Neural-network predictions for known or invented materials (not simulated directly).

ML-r2SCAN+U predicts that Sc3MnO7 (P2_1) has an electron effective mass of 7 mₑ.

ML-r2SCAN+rVV10 gives Hg3Fe4Ca3Te9Se (C2/c) an electron effective mass of 2.0 mₑ.

ML-r2SCAN+U predicts that InPbAgF6 (P-31c) has an electron effective mass of 0.7 mₑ.

ML-r2SCAN+rVV10 gives C40H32N2O4 (P-1) an electron effective mass of 6 mₑ.

ML-r2SCAN+rVV10 predicts that Pb15CaSe16 (Im-3m) has an electron effective mass of 0.17 mₑ.

ML-r²SCAN predicts that Hf4Sc3NdO14 (R-3m) has an electron effective mass of 1.1 mₑ.

ML-r2SCAN+rVV10 predicts that CuSnO3 (copper metastannate) (P2_1/m) has an electron effective mass of 0.9 mₑ.

ML-r2SCAN+rVV10 gives Zn2NaCs3Sb2 (Pm) an electron effective mass of 0.6 mₑ.

ML-HSE06 gives IrBiO4 (P2_1/c) an electron effective mass of 1.0 mₑ.

ML-r²SCAN gives HfWMoO8 (R3) an electron effective mass of 2.0 mₑ.

ML-r2SCAN+rVV10 predicts that K2Na2TeS (P4mm) has an electron effective mass of 0.3 mₑ.

ML-r²SCAN gives Cd2ScPaO6 (R3) an electron effective mass of 0.6 mₑ.

ML-r²SCAN gives TlLiNaS3 (P2_1/m) an electron effective mass of 0.7 mₑ.

ML-r2SCAN+rVV10 predicts that MgGeO3·6H2O (R3) has an electron effective mass of 0.5 mₑ.

ML-r²SCAN gives Mg2Sr2As2S (Cmcm) an electron effective mass of 0.4 mₑ.

ML-r2SCAN+U gives MoSrF6 (P312) an electron effective mass of 18 mₑ.

ML-r2SCAN+rVV10 predicts that C6H5BrN2O2 (P-1) has an electron effective mass of 6 mₑ.

ML-r2SCAN, without spin-orbit coupling, over all directions gives Si4Ge4O9 (P1) an electron effective mass of 0.9 mₑ.

ML-r²SCAN gives ErWClO4 (Fmmm) an electron effective mass of 1.3 mₑ.

ML-r2SCAN+rVV10 gives Y8CaSr3Se4O12 (Cc) an electron effective mass of 1.0 mₑ.

ML-r2SCAN+U predicts that Cs2NAlF6 (C2/m) has an electron effective mass of 20 mₑ.

ML-r2SCAN+rVV10 predicts that Ag3GaI4 (Pca21) has an electron effective mass of 0.5 mₑ.

ML-r2SCAN+U predicts that TlSr2CoO5 (Cmc21) has an electron effective mass of 0.6 mₑ.

ML-r2SCAN+rVV10 gives N38H36 (P-1) an electron effective mass of 16 mₑ.